ML estimates for materials that may not exist (not first-principles results)

## BaAl2O4(0001) (P6_322) with a Ta3AlC2(0001) (P6_3/mmc) overlayer
ML-r2SCAN+rVV10 with HSE06 band edges results
remark: this method failed a lab check
Schottky barrier to the conduction band: 1.2 eV

## PbS(100) (Fm-3m) with an YGe3(010) (Cmcm) overlayer
ML-r2SCAN+rVV10 with HSE06 band edges results
remark: this method failed a lab check
Schottky barrier to the conduction band: -0.3 eV